According to ML-r2SCAN, Na2Ge (Pnma) has an enthalpy of formation of -0.1 eV atom⁻¹. At the ML-r²SCAN+rVV10 level, Ba3In2As4 (C2/c) (remark: without LO-TO splitting) shows a highest phonon wavenumber at q = 0 (without LO–TO splitting) of 210 cm^-1. According to ML-r²SCAN+rVV10, Cs4Rb2SbP (P-6m2) has a hole effective mass of 2.0 m_0. According to ML-r²SCAN+rVV10, a neutral scandium vacancy in Li5ScS4 (Pmmn) (Sc-rich) has an E_form of 8.1 eV. According to ML-HSE06, Sc5SiS5 (C2/m) has a predicted bandgap of 0.0 eV. According to ML-HSE06, PtV2O5 (P21/c) has a predicted bandgap of 1.3 eV. At the ML-r²SCAN on a learned potential's paths level, magnesium vacancy diffusion in Mg3V2O8 (Cmce) (ion charge: 2, path: the easiest) shows an activation energy for migration of 1.1 eV. According to ML-r2SCAN, Cd15O16 (C2/m) has an enthalpy of formation of -1.2 eV atom⁻¹. According to ML-r2SCAN, BaIr(BO3)2 (R-3) has a conduction-band effective mass of 5 m_0. At the ML-r2SCAN level, the (11-2) face of Y2O2(ZrO3) (C2/c) shows an E_vac − E_VBM of 6.3 eV. At the ML-r²SCAN with hybrid band edges level, a film of amorphous ZnN0.1O0.86 on gallium arsenide (remark: a learned potential made the glass; this method failed a lab check) shows a conduction band offset ΔE_c (positive if lower in GaAs) of -0.6 eV. According to ML-r2SCAN, Cs2TlSb7 (P-1) has an electronic dielectric constant of 9. According to ML-r2SCAN, the (131) surface of CrIr3B2 (Fmm2) has an E_ads of COOH (r2SCAN) of -1.8 eV. At the ML-r²SCAN+rVV10 level, bilayer CdNi2Te3 (remark: this method failed a lab check) shows an energy per unit area required to separate the layers of 0.47 J/m2. At the ML model of a dielectric-dependent hybrid + SOC level, the potassium metaantimonate/Ca0.5Sr0.5TiO3 interface, pseudomorphic on PbSn0.5Ti0.5O3(001) (remark: this method failed a lab check) shows a valence band offset ΔE_v (positive if lower in Sr0.5Ca0.5TiO3) of -0.6 eV. At the ML-r²SCAN+rVV10 level, K4Pd4PtSe7S (Imm2) shows a conduction-band effective mass of 0.7 m_0. At the ML-r²SCAN+U level, the (310) surface of Al2TiO5 (Cmc21) (from the bulk band edges) shows an E_vac − E_VBM of 7.5 eV. According to ML-r2SCAN, a (110)-oriented CaYMgZn surface (P4mm) has a WF of 3.3 eV. At the ML-r²SCAN+rVV10 with HSE06 band edges level, sodium tantalate (120) with a hafnium(0001) overlayer shows an electron Schottky barrier of -0.1 eV. According to ML-RPBE, a (001)-oriented ScCuAl5 surface (P4/mmm) has an adsorption energy of atomic hydrogen at the GGA-RPBE level of -0.1 eV. According to ML-r²SCAN, quasi-harmonic to first order, TiSrO3 (R3) has an α_V/3 at 300 K (r2SCAN) of 10 ppm/K. According to ML-r2SCAN, a film of NbPt2 on aluminum antimonide (110) has an interfacial energy γ of 0.2 J/m2. At the ML-r2SCAN level, a-LaN (atomic ratio La:N = 58:42, mass density 2.386 g cm⁻³) (remark: a learned potential made the glass) shows a low-frequency dielectric constant of 20. At the ML-r2SCAN level, a film of titanium monosilicide on InGaP2(110) shows an interfacial energy γ of 0.7 J/m2.